{"formula": "Sn (100) on a CaTiO3 (001) (orthorhombic perovskite structure) substrate", "xc": "ML-r2SCAN+rVV10 with HSE06 band edges", "n-type Schottky barrier [eV]": 0.19}
{"formula": "Mo (110) on an YAlO3 (010) (orthorhombic perovskite structure) substrate", "xc": "ML-r2SCAN+rVV10 with HSE06 band edges", "n-type Schottky barrier [eV]": 3.52}
{"formula": "Pt3Sn(111) on LaGaO3(010) (orthorhombic perovskite structure)", "xc": "ML-r2SCAN+rVV10 with HSE06 band edges", "n-type Schottky barrier [eV]": 3.26}
{"formula": "V(110) on MgWO4(−111) (wolframite structure)", "xc": "ML-r2SCAN+rVV10 with HSE06 band edges", "n-type Schottky barrier [eV]": 0.72}
{"formula": "Fe (110) on a TiO2-terminated BaTiO3 (001) (cubic perovskite structure) substrate", "xc": "ML-r2SCAN+rVV10 with HSE06 band edges", "n-type Schottky barrier [eV]": 0.04}
{"formula": "Ce (001) on a TiO2 (001) (anatase structure) substrate", "xc": "ML-r2SCAN+rVV10 with HSE06 band edges", "n-type Schottky barrier [eV]": -0.07}
{"formula": "Ir (111) on a CaF2 (110) (fluorite structure) substrate", "xc": "ML-r2SCAN+rVV10 with HSE06 band edges", "n-type Schottky barrier [eV]": 5.15}
{"formula": "Fe (110) on a LaOCl (001) (matlockite structure) substrate", "xc": "ML-r2SCAN+rVV10 with HSE06 band edges", "n-type Schottky barrier [eV]": 1.55}
{"formula": "Ir (001) on an In2O3 (0001) (corundum structure) substrate", "xc": "ML-r2SCAN+rVV10 with HSE06 band edges", "n-type Schottky barrier [eV]": -0.13}
{"formula": "Bi(0001) on LaInO3(010) (orthorhombic perovskite structure)", "xc": "ML-r2SCAN+rVV10 with HSE06 band edges", "n-type Schottky barrier [eV]": 1.57}
{"formula": "Ba(110) on CaTiO3(100) (orthorhombic perovskite structure)", "xc": "ML-r2SCAN+rVV10 with HSE06 band edges", "n-type Schottky barrier [eV]": -0.03}
{"formula": "Zn (0001) on a MgGa2O4 (001) (spinel structure) substrate", "xc": "ML-r2SCAN+rVV10 with HSE06 band edges", "n-type Schottky barrier [eV]": 1.36}
{"formula": "Rh (111) on a HfGeO4 (112) (scheelite structure) substrate", "xc": "ML-r2SCAN+rVV10 with HSE06 band edges", "n-type Schottky barrier [eV]": 3.10}
{"formula": "Ag (111) on a CaSnO3 (001) (orthorhombic perovskite structure) substrate", "xc": "ML-r2SCAN+rVV10 with HSE06 band edges", "n-type Schottky barrier [eV]": 0.91}
{"formula": "Pt3Sn (111) on a ThO2 (111) (fluorite structure) substrate", "xc": "ML-r2SCAN+rVV10 with HSE06 band edges", "n-type Schottky barrier [eV]": 3.14}
{"formula": "Ni(111) on Ta2O5(110) (B-type pentoxide structure)", "xc": "ML-r2SCAN+rVV10 with HSE06 band edges", "n-type Schottky barrier [eV]": 1.87}